Machine-learning estimates, not calculations

compound  theory  remark  W_sep [J m⁻²]
K(110)/β-YF3-type YF3(010)  ML-predicted r2SCAN+rVV10  this method failed a lab check: a work of adhesion's change between two substrates  0.4
P4/mmm TiAlN2(001) [rock salt (100)] on Pnma Ca2SiO4(100)  ML-predicted r2SCAN+rVV10  this method failed a lab check: work of separation  1.1
Pm-3m PaIr3(110) on P63/mmc Hf2S(10-10)  ML-predicted r2SCAN+rVV10  -  4
I41/amd YSi2(001) on P-3m1 SiTe2(0001)  ML-predicted r2SCAN+rVV10  -  0.6
I4/mmm NbGa3(101) on P-6m2 WC(11-20)  ML-predicted r2SCAN+rVV10  -  3.7
Fm-3m PtSn2(110) on Pm-3m NdHg(111)  ML-predicted r2SCAN+rVV10  -  2.1
I41/amd YSi2(103) on P63/mmc RhTe(10-10)  ML-predicted r2SCAN+rVV10  -  1.4
P-4m2 CdZnTe2(001) [zincblende (100)] on F-43m AlSb(110)  ML-predicted r2SCAN+rVV10  -  0.5
Fm-3m Co2FeAl(111) on P63/mcm Sc5Ge3(0001)  ML-predicted r2SCAN+rVV10  -  3.5
Be(0001)/ζ-Fe2N-type Mo2C(111)  ML-predicted r2SCAN+rVV10  this method has passed no lab check, and failed one on pairs that react  3.1
I41/amd ZrSiO4(110) on I-42m Cu2CdSiTe4(001)  ML-predicted r2SCAN+rVV10  -  0.4
Ta(110) on Co-ended CoSi(111) (FeSi structure)  ML-predicted r2SCAN+rVV10  this method has passed no lab check, and failed one on pairs that react  4.5
I41/a BaMoO4(001) on P63/mmc InGaO3(0001)  ML-predicted r2SCAN+rVV10  -  0.7
Al(111)/TiO2-terminated cubic perovskite-type SrTiO3(001)  ML-predicted r2SCAN+rVV10  this method failed a lab check: a work of adhesion's change between two substrates  1.4
I4/mcm CoSn2(101) on R-3m PtTe(0001)  ML-predicted r2SCAN+rVV10  -  0.7
Fm-3m Ir(110) on I-42m Cu2WS4(001)  ML-predicted r2SCAN+rVV10  this method failed a lab check: work of separation  2
P-62m Pd2Si(10-10) on I4/mcm Co2B(110)  ML-predicted r2SCAN+rVV10  -  4.2
Pm-3m HoTl(100) on Fm-3m GeTe(100)  ML-predicted r2SCAN+rVV10  this method failed a lab check: work of separation  2.1
Fm-3m AgBr(110) on P63mc ZnS(10-10) [4H polytype]  ML-predicted r2SCAN+rVV10  -  0.6
I41md NbP(001) on P63/mmc Pt2Si3(0001)  ML-predicted r2SCAN+rVV10  -  4.2
R-3c Ga2O3(0001) on F-43m ZnTe(111)A  ML-predicted r2SCAN+rVV10  -  0.6
F-43m InAs(110) on P63mc KSnAs(10-10)  ML-predicted r2SCAN+rVV10  -  0.6
Co(0001)/Zr-terminated orthorhombic perovskite-type SrZrO3(010)  ML-predicted r2SCAN+rVV10  this method failed a lab check: a work of adhesion's change between two substrates  1.5
Imm2 Cu2SnTe3(010) on Fm-3m GeTe(111)  ML-predicted r2SCAN+rVV10  this method failed a lab check: work of separation  0.4